Formula	Method	Work function difference (film minus the substrate) [eV]
P63/mmc Zr(10-11) on I4/mcm Ta5Si3(101), fit 2	ML-r2SCAN+rVV10	-0.40
cubic ZrRh₃(111) on trigonal Ti₆O(0001)	ML-r2SCAN+rVV10	-0.07
Pm-3m NdZn(100) on Pm-3m YbHg(100)	ML-r2SCAN+rVV10	0.39
cubic Ta(111) on hexagonal MgB₂(0001)	ML-r2SCAN+rVV10	-1.98
P6/mmm AlB2(0001) on I41/amd YSi2(001)	ML-r2SCAN+rVV10	1.18
orthorhombic PtSi(011) on orthorhombic YGe₃(010)	ML-r2SCAN+rVV10	1.40
orthorhombic HfSi(110) on cubic ScAl₃(100)	ML-r2SCAN+rVV10	-0.34
P-62m Pd2Ge(10-10) on Fm-3m TiN(100)	ML-r2SCAN+rVV10	1.88
P42/mnm RuO2(101) on Pm-3m NdCd(110)	ML-r2SCAN+rVV10	1.91
orthorhombic PdSi(111) on tetragonal V₈N(100)	ML-r2SCAN+rVV10	-0.11
orthorhombic Co₂Si(001) on hexagonal Tb(10-10)	ML-r2SCAN+rVV10	1.29
hexagonal TaS₂(0001) on tetragonal ZrH₂(112), fit 3	ML-r2SCAN+rVV10	2.85
tetragonal Gd₂BiO₂(103) on tetragonal Co₂B(110)	ML-r2SCAN+rVV10	-0.91
hexagonal Hf(10-10) on hexagonal MoN(10-11)	ML-r2SCAN+rVV10	0.07
cubic LaSn₃(100) on hexagonal Tm(10-10), fit 4	ML-r2SCAN+rVV10	0.67
cubic Al(110) on orthorhombic TaB(010), fit 2	ML-r2SCAN+rVV10	-0.15
hexagonal Tl(10-11) on tetragonal Mo₂B(101)	ML-r2SCAN+rVV10	-0.39
I41/amd Mo2N(100) on P213 RhSi(110)	ML-r2SCAN+rVV10	-1.11
cubic TmMg(110) on cubic Rh(111)	ML-r2SCAN+rVV10	-1.41
cubic LaRh₂(100) on hexagonal Zr(10-10)	ML-r2SCAN+rVV10	0.10
P4/mmm TaRu(101) on I41/amd Mo2N(001)	ML-r2SCAN+rVV10	0.94
hexagonal Ti₂AlN(0001) on cubic HfN(100)	ML-r2SCAN+rVV10	2.74
Pm-3m TiIr3(111) on P-6m2 WC(10-11)	ML-r2SCAN+rVV10	0.83
orthorhombic Pd₇Se₄(010) on tetragonal CoPt(001)	ML-r2SCAN+rVV10	0.34